Estimates for ideal, clean interfaces

Formula; Functional; Remark; Result
YTaO₄ (1̄11)–Rh (001) interface; ML-predicted r2SCAN+rVV10; this method failed a lab check: a work of adhesion's change between two substrates; reversible work per unit area to separate the interface into two free surfaces 1.39 J m-2
cubic CdTe (100)/cubic CdF₂ (111) stack; ML-predicted r2SCAN+rVV10; -; work per unit area to separate the interface into two free surfaces 0.42 J m-2